Estimates, from a fitted model

# ML-estimated atomic volume Ω [Å³]; ML-estimated thermal conductivity [W/(m K)]; ML-estimated Debye temperature θ_D [K]; ML-estimated melting point [kelvins]; ML-estimated incompressibility [GPa]
La<sub>3</sub>Co<sub>2</sub>Al<sub>2</sub>N<sub>3</sub> = 16.53, 8, 359, 1698, 122
Pd<sub>2</sub>Ni<sub>5</sub> = 12.15, 110, 379, 1606, 183
MnIn<sub>2</sub>Te<sub>2</sub>O<sub>10</sub> = 12.15, 5.1, 427, 1533, 154
KGaTe<sub>2</sub> = 32.2, 1.3, 164, 1040, 19.9
CaYH5 = 10.66, 4.4, 518, 1194, 60
Li<sub>6</sub>Y<sub>4</sub>Te<sub>5</sub>O<sub>13</sub> = 14.84, 2.5, 331, 1339, 71
NdAgP<sub>2</sub> = 20.0, 14, 324, 1459, 91
Ca<sub>6</sub>Li<sub>23</sub> = 26.3, 62, 260, 485, 13.0